Estimates, from a fitted model

Columns: ML-estimated volume per atom [Å³/atom]; ML-estimated formation enthalpy [eV/atom]
Ga1 Mn1 Th1 = 21.2, -0.42
Mg1 P6 Si1 Th3 = 21.7, -1.2
Er3Th3P7 = 23.2, -1.7
Cd1 O12 Th1 W3 = 13.77, -2.5
K10 Nb10 S36 Th3 = 24.8, -1.4
ThPH = 17.65, -1.2
Co4 P4 U1 = 13.22, -0.75
F8 Li3 Pa1 = 11.45, -3.6
Li3NpO4 = 10.25, -2.7
Pu0.8Ti0.2 = 21.8, -0.19
Ga3 Ir9 P7 Th2 = 15.65, -0.8
U2C2S = 16.05, -0.9
Mn1 S5 U2 = 21.1, -1.7
Ag1 Cu1 Np1 S3 = 20.5, -1.1
As1 H5 Na1 O3 Po6 = 20.8, -0.44
Al7 As1 H3 Se10 U2 = 22.9, -1.0